Learned estimates of DFT results for possibly hypothetical materials (not calculations):

When the Pm-3m BaZrO3(100)/Ia-3 Tm2O3(110) heterojunction is calculated with ML-r²SCAN+rVV10 with HSE06 band edges (remark: 4f levels left out), the conduction offset (film less substrate) is -0.83 eV. When Cr2 O8 Rb1 Sc1 in C2/m, #12 is calculated with ML-r²SCAN, the ionic permittivity is 5.6. We ran ML-r²SCAN on Pd1 Pt4 Sc1 in F-43m, #216 and found that its isochoric specific heat at 298 K is 0.155 J/(g K). When Ge4 La1 Ni2 Ru2 Sr1 in P4/nmm, #129 is calculated with ML-r²SCAN, the lowest plasma frequency is 2.62 eV.